Machine-learning estimates, not calculations

Task: estimate the ML-predicted HSE06 result for a complex of an interstitial N atom and Cr at an interstitial site at nearest-neighbour separation in silicon.
Answer: binding energy (positive if they attract) (Cr_i(+1) + N_i(-1) → Cr_i–N_i(0)) 1.89 eV

Q: What does estimated HSE06 give for F occupying one P site as a nearest neighbour of the Al_In substitutional defect in zinc-blende InP in F-43m?
A: The binding energy when E_F lies at the conduction band's bottom is 0.36 eV.

Task: estimate the estimated r2SCAN result for Sn_Si–V_Si pair, q = 0 in SiC (3C).
Answer: long-range migration barrier 4.96 eV

Q: What does ML-HSE06 give for one Al atom in place of a host Si atom paired with the V_Si defect at nearest-neighbour distance in α-quartz SiO2?
A: The binding energy for all-neutral constituents is 1.82 eV.

Q: What does surrogate HSE06 give for Hf replacing an In atom paired with an extra, interstitial K atom in bixbyite In2O3?
A: The Fermi-level-dependent binding energy at the conduction band's bottom is -0.29 eV.

Task: estimate the ML-HSE06 result for a single Zn atom replacing Ti with the H interstitial as its nearest neighbour in rutile TiO2.
Answer: charge-conserving binding energy for Zn_Ti(-2) + H_i(0) → Zn_Ti–H_i(-2) 0.14 eV

Task: estimate the estimated HSE06 result for Ca on Zn's site next to interstitial Li in B4 ZnO.
Answer: binding energy of the neutral pair 0.06 eV

Task: estimate the ML-estimated HSE06 result for Ba replacing a Hf atom paired with Li substituting for Hf in polar orthorhombic HfO2.
Answer: binding energy of the complex formed via Ba_Hf(0) + Li_Hf(0) → Ba_Hf–Li_Hf(0) 2.15 eV

Q: What does ML-estimated r2SCAN give for Cl(F) diffusing via V(F) carrying total charge +1 in fluorite CaF2?
A: The migration barrier is 1.76 eV.

Task: estimate the ML-HSE06 result for a single Cl atom replacing O in the first coordination shell of Ga on the Sn sublattice in rutile SnO2 (remark: shallow levels aren't counted).
Answer: ε(+3/+1) measured down from the conduction band edge 2.67 eV

Task: estimate the ML-HSE06 result for a complex of C on the O site and a Ge atom occupying a Zr site in zircon, ZrSiO4.
Answer: binding energy (positive if they attract) (C_O(-2) + Ge_Zr(-2) → C_O–Ge_Zr(-4)) -0.98 eV

Q: What does estimated HSE06 give for the Si-on-Zr substitution in the first coordination shell of La substituting for Zr in HfZrO4 in Pc (an ordered alloy) (remark: shallow levels aren't counted)?
A: The transition level above valence band (+2/+1) is 0.44 eV.

Task: estimate the ML-HSE06 result for Ga on the O site paired with Sr replacing a La atom in hexagonal La2O3 (remark: shallow levels aren't counted).
Answer: location of ε(+2/0) above the valence band edge 2.95 eV

Task: estimate the estimated HSE06 result for the Ca_In-Nb_Zn pair in InGaZnO4 in P2/m (an ordered alloy) (remark: shallow levels aren't counted).
Answer: ε(+1/0) above the valence band maximum 2.93 eV

Task: estimate the ML-predicted HSE06 result for an interstitial Na atom as a nearest neighbour of Si at a site normally held by Hf in hafnon (HfSiO4) (remark: shallow levels aren't counted).
Answer: position of the +2/+1 level above the VBM 0.36 eV

Q: What does ML-predicted HSE06 give for Hf at a site normally held by Al and an interstitial Be atom on neighbouring sites in wurtzite AlN?
A: The binding energy (positive if they attract) (Fermi level at mid-gap) is -1.05 eV.